Estimated by a model fitted to DFT

[ML-estimated r2SCAN+rVV10] SrAg5 (0001) covered by NbIr (101): work of separation = 2.79 J/m^2
[ML-estimated r2SCAN+rVV10] Pmmn RuB2(110) on Pm-3m CoAl(110): work of separation = 4.49 J/m^2